Estimates, from a fitted model

Columns: ML-estimated volume per atom [Å³]; ML-estimated bulk modulus [GPa]; ML-estimated highest zone-centre phonon frequency [cm^-1]; ML-estimated Debye temperature [kelvin]; ML-estimated modulus of rigidity [GPa]
Se0.75S0.25 26.6 13.8 344 154 9.4
KBaErTm₂Te₆ 34.3 32.3 177 167 18.9
Tb₂I₃O₁₀ (#15) 14.91 60 798 260 28.2
Sr₇H₁₂Cl₂ 16.23 39.3 1184 356 26.1
praseodymium tungsten silicide (Pr₇W₂Si₄) 25.0 73 315 236 33.5
CuHC₂N₃O 11.91 17.4 3243 252 7.7
NaIF₆ 15.40 16.0 586 214 9.7
RbPd₄O₃N₂H₄Br 14.58 36.1 2243 229 16.3
K₉BiP₄O₁₆ 16.76 34.2 1079 308 17.8
intermetallic CaLu 35.0 29.8 137 182 15.5
H₆SrC₄O₄ 10.03 20.7 3178 323 11.0
NdMnAl 21.3 60 299 257 31.5
thallium bismuth tin sulfide (TlBiSnS₄) 26.0 27.0 333 181 15.9
Ca₂Al₂GeO₇ 13.29 98 891 476 35.4
Al₁₆P₄H₁₈Pd₃N₂O₁₈ (#2) 11.38 56 2271 493 34.2
P-1 RePO24S2Sr2Cl4 15.12 24.9 1360 256 12.5